{"formula": "LiNd7In5Se7Cl13", "sg": "P-1", "case": "at 300 K", "xc": "ML-r²SCAN+rVV10", "isotopically pure lattice thermal conductivity [W/(m K)]": 0.51}
{"formula": "CdCu2GeTeS3", "sg": "Cm", "case": "T = 300 K", "xc": "ML-r²SCAN", "isotopically pure lattice thermal conductivity [W/(m K)]": 3.7}